Properties predicted by machine learning for real and hypothetical materials.

Crystal  Space group  Functional  Remark  Predicted band gap [eV]
triclinic Ga2Al2Sr4Ba4TeO13  #2  ML-HSE  -  3.73
tetragonal Cu2Zn2NO2F  #82  ML-HSE  -  1.47
KRb5Br6  C2/c  ML-HSE  -  5.55
hexagonal K3Rb5GeBi2P2  #187  ML-HSE  -  0.57
Dy2Mn2Se2S5  Pnma  ML-HSE  4f levels left out  0.15
monoclinic PtCuF6  #12  ML-HSE  -  3.46
rhombohedral Ti2MnZnO6  #148  ML-HSE  -  3.57
tetragonal Zn3Tl2Se4  #115  ML-HSE  -  1.32
cubic LaTlK2F6  #225  ML-HSE  -  5.72
HfCo2SiB  I4mm  ML-HSE  -  0.00
rhombohedral RhIrB2O6  #148  ML-G0W0 with spin-orbit coupling  -  2.95
orthorhombic AuYSrS3  #63  ML-GW (G₀W₀@r2SCAN)  -  2.82
monoclinic PbTiO3 (lead titanate)  #15  ML-HSE  -  3.88
Hf5Al2C3  R-3m  ML-HSE  -  0.00
monoclinic Sc2SrF8  #12  ML-HSE  -  8.27
orthorhombic Zr2NHTe2  #72  ML-HSE  -  0.85